Calculated results with some random noise added

approximate HSE06 run on zinc-blende ZnTe, interstitial S atoms, q = -2 finished: migration enthalpy (in all three dimensions) = 0.58 eV
approximate DFT-r2SCAN run on Si (Fd-3m), vanadium migration by the interstitial mechanism, diamond-cubic, charge 0, unpaired electrons: 1 (remark: If the spin changes on the way, to 5 unpaired electrons, the barrier in r2SCAN could be as low as 1.18 eV; In HSE06 the form with 5 unpaired electrons is 0.09 eV lower, and its own barrier is 1.00 eV; If the spin changes on the way, to 3 unpaired electrons, the barrier in r2SCAN could be as low as 1.38 eV; If the spin changes on the way, to 3 unpaired electrons, the barrier in HSE06 could be as low as 1.12 eV) finished: barrier to long-range migration in three dimensions = 1.28 eV
approximate r2SCAN run on YF3 (Pnma), He migration by the interstitial mechanism, orthorhombic, charge 0 finished: activation energy for migration (along [0 1 0]) = 0.32 eV
approximate r2SCAN run on AlN (P63mc), indium migration by the interstitial mechanism, wurtzite, charge +1 (remark: r2SCAN's barrier changed by +0.47 eV from the smaller supercell to the larger, so it may not be converged in the cell's size) finished: migration barrier (within the (0 0 1) plane) = 0.62 eV
approximate DFT (r2SCAN) run on metallic silver (Fm-3m), vacancy-mediated vanadium diffusion on the silver sublattice, fcc finished: migration energy (Em) for three-dimensional transport = 0.71 eV
approximate HSE06 run on SiGe, ordered as zinc blende (the real alloy is random), mobile interstitial Pt in the 0 charge state finished: kinetic barrier to long-range diffusion (in all three dimensions) = 0.4 eV
approximate HSE06 run on Hf0.5Zr0.5O2 in hafnia's polar orthorhombic form, with Hf and Zr in alternate (001) planes, interstitially diffusing Cu in charge state +1 finished: energy barrier for diffusion (excluding formation) (along [1 0 0]) = 1.44 eV
approximate r2SCAN run on monoclinic ZrO2, diffusing As interstitials with charge -1 finished: migration barrier (within the (1 0 0) plane) = 1.81 eV